formula; symmetry; case; method; remark; ionisation energy [eV]
La2Nb2V8O21; P2/c; (011) surface, from the bulk band edges; ML-r2SCAN+U; -; 4.70
Ca7NbTi2N9 (101); P2_1/m; from the bulk band edges; ML-r²SCAN; -; 3.10
SrScO(BO3); Pnma; (112) surface, from the bulk band edges; ML-r²SCAN; -; 5.89
Ca3SeF4 (0001); R-3m; from the bulk band edges; ML-HSE; -; 5.11
NiV2O6·4H2O (010); C2/c; from the bulk band edges; ML-r2SCAN+U; -; 7.12
Nd3NbO4Cl6 (10-10); P6_3/m; from the bulk band edges; ML-r²SCAN; 4f levels left out; 8.66
Cs2Al(SO4)2·6H2O (10-2); P2_1/c; from the bulk band edges; ML-HSE; -; 7.25
MgHg2Se3 (010); Imm2; from the bulk band edges; ML-HSE; -; 6.33
Ca2OsH6 (110); Fm-3m; from the bulk band edges; ML-HSE; -; 5.59
Cs2PtC2 (10-13); P-3m1; from the bulk band edges; ML-r²SCAN; -; 2.32
Ca2BAs2F (210); Pnma; from the bulk band edges; ML-r²SCAN; -; 4.21
Ni2(OH)3Cl (001); P2_1/m; from the bulk band edges; ML-r2SCAN+rVV10; -; 5.72
MgWO4 (105); I4_1/amd; from the bulk band edges; ML-r²SCAN; -; 8.55
RaTiTeF4 (010); Pbcm; from the bulk band edges; ML-HSE; -; 5.25
AsO2 (001); P2_1/m; from the bulk band edges; ML-HSE; -; 7.74
La3Ta3Mo2N6O9; P21/c; (10-1) surface, from the bulk band edges; ML-r²SCAN; -; 5.53
GeTe2 (001); I-42d; from the bulk band edges; ML-r²SCAN; -; 4.99
B2(SeO4)(TeO3)2 (11-1); C2/c; from the bulk band edges; ML-HSE; -; 8.14
AlVO4; C2/m; (001) surface, from the bulk band edges; ML-r²SCAN; -; 7.45
BiBr3 (111); Cmcm; from the bulk band edges; ML-HSE; -; 7.44
CuAlTeS (011); I2_12_12_1; from the bulk band edges; ML-r2SCAN+rVV10; -; 5.25
Ba3MoOSe4 (21-31); R-3m; from the bulk band edges; ML-HSE; -; 4.17
Cd3Te2S (11-21); P3m1; from the bulk band edges; ML-HSE; -; 5.70
C28H34N4 (011); P-1; from the bulk band edges; ML-r2SCAN+rVV10; -; 4.77
AlSb (010); Pnnm; from the bulk band edges; ML-r²SCAN; -; 5.00
Ba2YNbO6 (10-10); P-6m2; from the bulk band edges; ML-r²SCAN; -; 4.05
AsSe2 (20-1); C2/m; from the bulk band edges; ML-HSE; -; 5.28
Cd2Ge2AsP3 (001); P222_1; from the bulk band edges; ML-r2SCAN+rVV10; -; 5.11
Sm3NbO7; P21/c; (011) surface, from the bulk band edges; ML-HSE; 4f levels left out; 7.08
BaAgSeF (201); P4/nmm; from the bulk band edges; ML-HSE; -; 4.55
MgCd3S4; P-43m; (100) surface, from the bulk band edges; ML-r2SCAN+rVV10; -; 6.01
GaSbO4 (001); P2_1/c; from the bulk band edges; ML-HSE; -; 8.53